| Crystal | Method | Remark | Formation energy per atom (E<sub>form</sub>) [eV atom⁻¹] |
|---|---|---|---|
| a-Sb–Te–S (21 at.% Sb, 20 at.% Te and 59 at.% S) | ML-r²SCAN+rVV10 | a learned potential made the glass | -0.03 |